ML estimates

Calculations on Fe2IrSr2 (space group #12) with ML-r2SCAN yield an ε′(633 nm) of 2. Calculations on Al4Au3Ca2Hf10Nb2 (space group #36) with ML-r2SCAN yield a net magnetization of 0.00 μB per atom.